Neural-network predictions for possibly hypothetical materials (not calculations)

When FeAs on 6H-SiC(000-1) is calculated with ML-r²SCAN with HSE06 band edges (remark: this method failed a lab check), the barrier height Φ_Bn is 1.13 eV.